K7PmTl7C28N29 (P-1)
functional: ML-evGW0
remark: 4f levels left out
estimated band gap: 6.4 eV

Er4Si3 (I-43d)
functional: ML-HSE
remark: 4f levels left out
estimated band gap: 0.0 eV